Values estimated by a neural network for possibly hypothetical materials.

ML-DFT-r2SCAN run on Sm5Nb [P-62m] finished: least unscreened plasma energy over polarisations = 2.33 eV
ML-DFT-r2SCAN run on Sr3Ag2Ti4 [C2/m] finished: least unscreened plasma energy over polarisations = 1.12 eV
ML-DFT-r2SCAN run on YMg2Al [P63/mmc] finished: least unscreened plasma energy over polarisations = 3.17 eV
ML-r2SCAN+U+rVV10 run on ZnRuF2 [R-3m] finished: least unscreened plasma energy over polarisations = 0.44 eV
ML-DFT-r2SCAN run on FeCo10B3 [Cmc2_1] finished: least unscreened plasma energy over polarisations = 2.85 eV
ML-DFT-r2SCAN run on LaPd2P2 [Cmc2_1] finished: least unscreened plasma energy over polarisations = 2.34 eV
ML-DFT-r2SCAN run on BaLaZn2Ga2 [P-3m1] finished: least unscreened plasma energy over polarisations = 2.01 eV
ML-DFT-r2SCAN run on Y2WRhSi2C [Cm] finished: least unscreened plasma energy over polarisations = 2.29 eV
ML-DFT-r2SCAN run on Sr4CoIn3 [P4/mmm] finished: least unscreened plasma energy over polarisations = 2.89 eV
ML-DFT-r2SCAN run on Ca6Y2Mg4Ir9Au3 [Cm] finished: least unscreened plasma energy over polarisations = 1.78 eV
ML-DFT-r2SCAN run on Hf3CuAl3Si2 [P-62m] finished: least unscreened plasma energy over polarisations = 1.69 eV
ML-DFT-r2SCAN run on YZrCo4P [P4/n] finished: least unscreened plasma energy over polarisations = 1.94 eV
ML-DFT-r2SCAN run on Sc2RhAg5 [Pbam] finished: least unscreened plasma energy over polarisations = 3.43 eV
ML-DFT-r2SCAN run on Ba4La12In2Ga3Fe6 [P4/mmm] finished: least unscreened plasma energy over polarisations = 1.02 eV
ML-DFT-r2SCAN run on La2Ga5Ge3 [Ibam] finished: least unscreened plasma energy over polarisations = 3.20 eV
ML-DFT-r2SCAN run on Hg2N [P4/mmm] finished: least unscreened plasma energy over polarisations = 3.51 eV